ZrSiTe/monolayer MoSe2 junction by ML-r2SCAN+rVV10 -> energy per unit area to separate the interface into unrelaxed slabs 0.29 J m⁻²
AuIn2 (111)/monolayer TiS3 junction by ML-r2SCAN+rVV10 -> energy per unit area to separate the interface into unrelaxed slabs 0.55 J m⁻²
monolayer MoS2 on Pd(111) by ML-r2SCAN+rVV10 -> energy per unit area to separate the interface into unrelaxed slabs 1.46 J m⁻²
monolayer PtTe2 on Au(110) by ML-r2SCAN+rVV10 -> energy per unit area to separate the interface into unrelaxed slabs 1.11 J m⁻²
ZrSiSe/monolayer PdS2 junction by ML-r2SCAN+rVV10 -> energy per unit area to separate the interface into unrelaxed slabs 0.28 J m⁻²
NiTe2/monolayer ZrSe3 junction by ML-r2SCAN+rVV10 -> energy per unit area to separate the interface into unrelaxed slabs 0.35 J m⁻²
Mg (10-10)/monolayer Sb2Te3 junction by ML-r2SCAN+rVV10 -> energy per unit area to separate the interface into unrelaxed slabs 0.82 J m⁻²
monolayer α-In2Se3 (tetrahedral In down) on VN(100) by ML-r2SCAN+rVV10 -> energy per unit area to separate the interface into unrelaxed slabs 0.42 J m⁻²
Ti (0001)/monolayer α-In2Se3 (octahedral In down) junction by ML-r2SCAN+rVV10 -> energy per unit area to separate the interface into unrelaxed slabs 6.54 J m⁻²
Zn (0001)/monolayer PtTe2 junction by ML-r2SCAN+rVV10 -> energy per unit area to separate the interface into unrelaxed slabs 0.58 J m⁻²
Al (100)/monolayer PtSe2 junction by ML-r2SCAN+rVV10 -> energy per unit area to separate the interface into unrelaxed slabs 0.62 J m⁻²
monolayer h-BN on Bi(01-12) by ML-r2SCAN+rVV10 -> energy per unit area to separate the interface into unrelaxed slabs 0.27 J m⁻²
WSi2 (110)/monolayer ZrNCl junction by ML-r2SCAN+rVV10 -> energy per unit area to separate the interface into unrelaxed slabs 0.38 J m⁻²
Hf (10-10)/monolayer GaTe junction by ML-r2SCAN+rVV10 -> energy per unit area to separate the interface into unrelaxed slabs 3.92 J m⁻²
PtTe/monolayer PdSe2 junction by ML-r2SCAN+rVV10 -> energy per unit area to separate the interface into unrelaxed slabs 0.32 J m⁻²
TaC (100)/monolayer antimonene junction by ML-r2SCAN+rVV10 -> energy per unit area to separate the interface into unrelaxed slabs 0.86 J m⁻²
ZrSiS/monolayer WSe2 junction by ML-r2SCAN+rVV10 -> energy per unit area to separate the interface into unrelaxed slabs 0.31 J m⁻²
PdTe2/monolayer HfS2 junction by ML-r2SCAN+rVV10 -> energy per unit area to separate the interface into unrelaxed slabs 0.24 J m⁻²
Ta2Se/monolayer HfS2 junction by ML-r2SCAN+rVV10 -> energy per unit area to separate the interface into unrelaxed slabs 0.38 J m⁻²
Ag (100)/monolayer ZrSe2 junction by ML-r2SCAN+rVV10 -> energy per unit area to separate the interface into unrelaxed slabs 0.85 J m⁻²
Au (111)/monolayer WSe2 junction by ML-r2SCAN+rVV10 -> energy per unit area to separate the interface into unrelaxed slabs 0.62 J m⁻²
Ti2CCl2/monolayer ZrSe2 junction by ML-r2SCAN+rVV10 -> energy per unit area to separate the interface into unrelaxed slabs 0.24 J m⁻²
Sb (0001)/monolayer InSe junction by ML-r2SCAN+rVV10 -> energy per unit area to separate the interface into unrelaxed slabs 0.23 J m⁻²
VN (100)/monolayer HfSe2 junction by ML-r2SCAN+rVV10 -> energy per unit area to separate the interface into unrelaxed slabs 0.64 J m⁻²